Learned estimates of DFT results for real and hypothetical materials (not simulated directly)

According to ML-DFT-r2SCAN, a single Zn ↔ Be site swap in Be2MgS4Zn [P3m1] (charge: 0) has an energy required to interchange two atoms on nearby lattice sites of -0.42 eV.
According to ML-DFT-r2SCAN, a single Hf ↔ Ir site swap in Hf2Ir3Y [P4/mmm] (charge: 0) has an energy required to interchange two atoms on nearby lattice sites of 2.59 eV.
At the ML-r2SCAN+rVV10 level, a single Sn ↔ Te site swap in SnTe2 [P42/nmc] (charge: 0) shows an energy required to interchange two atoms on nearby lattice sites of 1.58 eV.
At the ML-DFT-r2SCAN level, Zr and Hf on each other's sites in HfZrSb [P4/nmm] (charge: 0) shows an energy required to interchange two atoms on nearby lattice sites of 0.36 eV.